Estimated by a model fitted to DFT

| Crystal | Symmetry | System | Method | Result |
|---|---|---|---|---|
| alpha-quartz SiO2 | P3221 | Zr occupying one Si site paired with Sr substituting for Si at nearest-neighbour distance | estimated HSE06 | binding energy (positive if they attract) (between neutral defects) 1.13 eV |
| wurtzite AlN | - | N vacancy paired with As at a site normally held by N at nearest-neighbour distance | ML-estimated HSE06 | binding energy (Fermi level at the conduction band's bottom) 1.26 eV |
| alpha-Al2O3 | - | Be at a site normally held by Al paired with Ge occupying one Al site at nearest-neighbour distance | estimated HSE06 | energy gain upon Be_Al(-1) + Ge_Al(+1) → Be_Al–Ge_Al(0) 0.72 eV |
| wurtzite GaN | - | As on the Ga site next to a Be interstitial | surrogate HSE06 | binding energy (positive if they attract) (As_Ga(0) + Be_i(+2) → As_Ga–Be_i(+2)) 0.81 eV |
| cubic In2O3 | - | extra F atom between lattice sites and the Be-on-In substitution on neighbouring sites | estimated HSE06 | binding energy with pair and constituents neutral 0.97 eV |
| rhombohedral LaAlO3 | - | vacancy left by a missing La atom next to Be substituting for La | surrogate HSE06 | binding energy of the neutral pair 1.31 eV |
| baddeleyite-type HfO2 | - | one C atom in an interstitial position next to one Si atom in place of a host Hf atom | surrogate HSE06 | complex binding energy with E_F at the conduction band's bottom 0.45 eV |
| bulk 2H-WSe2 | - | C_i defect and a single Fe atom replacing W side by side | surrogate HSE06 | binding energy (positive if they attract) (between neutral defects) 1.69 eV |
| beta-Ga2O3 | - | nearest-neighbor pair of substitutional cadmium on the gallium sublattice and beryllium on the gallium site | ML-HSE06 | binding energy of the complex formed via Be_Ga(0) + Cd_Ga(-1) → Be_Ga–Cd_Ga(-1) 0.28 eV |
| 4H-SiC | - | complex of B substituting for Si and a Cl atom at an interstitial site | ML-estimated HSE06 | binding energy for B_Si(0) + Cl_i(+1) → B_Si–Cl_i(+1) 1.59 eV |
| c-Si | - | Pd on the Si sublattice paired with an extra Li atom between lattice sites at nearest-neighbour distance | ML-estimated HSE06 | neutral binding energy 0.97 eV |
| zinc-blende CdTe | - | Co_i defect paired with an empty Te lattice site at nearest-neighbour distance | surrogate HSE06 | neutral-state association energy 0.57 eV |